Learned estimates of DFT results for real and hypothetical materials.

ML-r2SCAN+D4 run on PdB(10-17) surface in R-3m finished: work function Φ = 4.86 eV